formula & symmetry & theory & remark & result \\
\hline
ScPtIn4 & I4/m, no. 87 & ML-r2SCAN, from the Fermi surface & - & mean plasma energy ħω_p 4.0 eV \\
cubic ScPt3 (100)/rhombohedral Bi2Te3 (0001) contact & - & ML-r2SCAN+rVV10 with HSE06 band edges & this method failed a lab check & ΦBn -0.6 eV \\